Estimates for ideal, clean interfaces

estimated r2SCAN+rVV10 predicts that P63/mmc Ti3AlC2(0001) on P-3m1 PdTe2(0001) has an ideal work of separation of 3.07 J/m2.
estimated r2SCAN+rVV10 gives body-centered cubic W(110) on NaH(100) (remark: this method failed a lab check: work of separation) an ideal work of separation of 0.87 J/m2.
estimated r2SCAN+rVV10 predicts that Pnma Pt3Ge2(100) on Fm-3m Cs2TeBr6(111) (remark: this method failed a lab check: work of separation) has an ideal work of separation of 0.6 J/m2.
estimated r2SCAN+rVV10 predicts that Cu₃Al(100) on TiSi(110) has an ideal work of separation of 2.55 J/m2.
estimated r2SCAN+rVV10 predicts that ZrN(100) on TaRu(111) has an ideal work of separation of 3.04 J/m2.
estimated r2SCAN+rVV10 gives Ir₃Ge₇(110) on Ti₃Ge(110) an ideal work of separation of 2.89 J/m2.
estimated r2SCAN+rVV10 gives the YPO₄(100) (zircon type)–La(111) interface (remark: this method failed a lab check: a work of adhesion's change between two substrates) an ideal work of separation of 1.15 J/m2.
estimated r2SCAN+rVV10 predicts that La₂Zr₂O₇(110) on rhombohedral LaAlO₃(10-14) has an ideal work of separation of 1.15 J/m2.
estimated r2SCAN+rVV10 predicts that Pm-3m Ca3SnO(110) on I41/a CaWO4(101) has an ideal work of separation of 0.92 J/m2.
estimated r2SCAN+rVV10 predicts that TiSi(001) on hexagonal C(0001) has an ideal work of separation of 0.52 J/m2.
estimated r2SCAN+rVV10 predicts that Ca(100) on monoclinic Al₂O₃(100) (remark: this method failed a lab check: work of separation) has an ideal work of separation of 0.51 J/m2.
estimated r2SCAN+rVV10 gives P63/mcm Y5Ge3(0001) on F-43m AlSb(111)A (remark: this method failed a lab check: work of separation) an ideal work of separation of 2.14 J/m2.